Note: every value here is a machine-learned estimate of the named method's result; none was calculated or measured. Some random noise has been added.

The predicted interfacial segregation energy (energy at the preferred interface site, taking the semiconductor interior as zero) for a single Pd interstitial at the junction of Sc2Pt (relaxed from COD 2106085) and Si(111) (remark: an idealized interface), using ML-estimated r2SCAN, is -1.13 eV.
With the ML-estimated HSE06 functional, the binding energy (energy released when two neutral defects form a neutral pair) for a defect pair in MgO (Fm-3m) with the Sn-on-Mg substitution next to the B-on-Mg substitution works out to about 0.4 eV.
Note on Sn(100) on delafossite-type PdCoO2(01-12) with H impurities at 1.3e15 cm⁻² between them (remark: not checked against measurements): work of separation after relaxation with ML-estimated r2SCAN is 0.2 J/m².
We consider an interstitial Nb atom at the junction of HfOs and Si(110) (remark: an idealized interface), for which the ML-estimated r2SCAN segregation energy (energy change on moving the dopant from inside the semiconductor to its most stable interface site) is -2.3 eV.
